Estimates for ideal, clean interfaces

| compound | method | ideal work of separation [J m-2] |
|---|---|---|
| Fm-3m ScSe(100) on Cmcm CrB(010) | estimated r2SCAN+rVV10 | 2.3 |